Learned estimates of DFT results for materials that may not exist.

[ML-DFT (r2SCAN)] CaMg₂Sn₂ in No. 11: formation energy from the elements = -0.42 eV/atom
[ML-DFT (r2SCAN)] Mo₃Mn₃P₄ in No. 38, (013) surface plane: surface energy per unit area = 1.70 J/m²
[ML-HSE06 + spin-orbit coupling] Al₀.₅₆₂₅Ga₀.₄₃₇₅As₀.₃₁₂₅Sb₀.₆₈₇₅/AlSb heterojunction, strained to InAs (001) (remark: this method failed a lab check): valence band offset (Al₀.₅₆₂₅Ga₀.₄₃₇₅As₀.₃₁₂₅Sb₀.₆₈₇₅ relative to AlSb) = 0.08 eV
[ML-r2SCAN+rVV10] CaTiSe₃ in No. 194: unscreened plasma frequency = 1.51 eV
[ML-DFT (r2SCAN)] PdSnS₂ in No. 84, V_S×, S-rich: E_f = 2.16 eV
[ML-DFT-PBEsol] Mg₃Sb₂ in No. 206, (111) surface plane: IP = 4.49 eV
[ML-DFT (r2SCAN)] Ba₆CaSc₂Zn₃Ag₃Pd₉ in No. 160: bulk resistivity at room temperature = 38.4 uOhm cm
[ML-r2SCAN with HSE06's shift] glassy Sn₂₇Ge₃₀As₂₃Te₂₀ (remark: a learned potential made the glass; this method failed a lab check): estimated Tauc gap = 0.27 eV
[ML-DFT (r2SCAN)] Mg₄PtAu₃ in No. 166: shear elastic modulus = 35.1 GPa
[ML-r2SCAN+rVV10] S₃₄H₂₂N₄O₈ in No. 2: average electron effective mass = 9.1 m0
[ML-r2SCAN+rVV10] Sn (100) on InAs (100) (remark: this method failed a lab check): work of separation per unit area = 1.06 J/m²
[ML-DD-RSH-CAM] Ti₂Pt₂SnSi in No. 6, Al_Si (remark: further charges may be stable): E(−/0) - E_VBM = 0.01 eV